Surrogate-model predictions

{"compound": "wurtzite ZnO", "system": "N at an interstitial site as a nearest neighbour of B at a site normally held by Zn", "method": "ML-HSE06", "binding energy, neutral complex from neutral partners [eV]": 2.43}
{"compound": "hafnon, HfSiO4", "system": "Mg_Hf-N_O pair", "method": "ML-estimated HSE06", "binding energy for all-neutral constituents [eV]": 2.98}
{"compound": "alpha-GaN", "system": "complex of Cl in place of one N atom and Y substituting for Ga", "method": "surrogate HSE06", "binding energy when E_F lies at the conduction band's bottom [eV]": 0.14}
{"compound": "wurtzite AlN", "system": "Cl_N-Be_i pair", "method": "estimated HSE06", "remark": "shallow levels aren't counted", "ε(+4/+2) referenced to the valence band edge [eV]": 2.67}
{"compound": "monoclinic HfO2", "system": "Al replacing a Hf atom next to Lu at a Hf site", "method": "surrogate HSE06", "binding energy (positive if they attract) (Al_Hf(-1) + Lu_Hf(-1) → Al_Hf–Lu_Hf(-2)) [eV]": -0.01}
{"compound": "4H-SiC", "system": "P_Si-Sb_Si complex", "method": "surrogate HSE06", "remark": "shallow levels aren't counted", "transition level below conduction band (+2/0) [eV]": 0.29}
{"compound": "β-Ga2O3", "system": "one Cl atom in place of a host O atom directly beside Cd occupying one Ga site", "method": "ML-HSE06", "remark": "shallow levels aren't counted", "position of the +1/0 level above the VBM [eV]": 0.53}
{"compound": "zircon (ZrSiO4)", "system": "rhenium substituting for zirconium paired with a hydrogen atom at an interstitial site", "method": "ML-HSE06", "neutral binding energy [eV]": 1.79}
{"compound": "diamond cubic Si", "system": "Ge in place of one Si atom next to a Ta_Si substitution", "method": "ML-HSE06", "binding energy (positive if they attract) (Ge_Si(0) + Ta_Si(0) → Ge_Si–Ta_Si(0)) [eV]": 0.05}
{"compound": "zinc-blende GaAs", "space_group": "F-43m", "system": "nearest-neighbour configuration of the C_As substitutional defect and the Ge-on-Ga substitution", "method": "ML-HSE06", "reaction energy gain for C_As(-1) + Ge_Ga(+1) → C_As–Ge_Ga(0) [eV]": 0.34}
{"compound": "HfZrO4", "space_group": "Pc", "system": "nearest-neighbor pair of an oxygen interstitial and substitutional nitrogen on the oxygen sublattice, an ordered alloy", "method": "estimated HSE06", "binding energy when E_F lies at the host's own trapped hole's level [eV]": 0.79}
{"compound": "monoclinic ZrO2", "system": "interstitially diffusing Bi carrying total charge +1", "method": "ML-estimated r2SCAN", "hopping barrier for long-range diffusion [eV]": 2.05}
{"compound": "bixbyite In2O3", "space_group": "Ia-3", "system": "Ti_In-Co_i complex", "method": "estimated HSE06", "binding energy (positive if they attract) (Fermi level at the host's own trapped hole's level) [eV]": -0.73}
{"compound": "C", "space_group": "Fd-3m", "system": "As on C moving with a neighbouring V_C in the +1 charge state, diamond-cubic", "method": "ML-HSE06", "kinetic barrier to long-range diffusion [eV]": 9}
{"compound": "A-type La2O3", "system": "Be_i defect immediately neighbouring Si occupying one La site", "method": "surrogate HSE06", "neutral binding energy [eV]": 0.91}
{"compound": "α-Al2O3", "system": "C(i) with charge 0", "method": "ML-predicted r2SCAN", "long-range migration barrier [eV]": 2.36}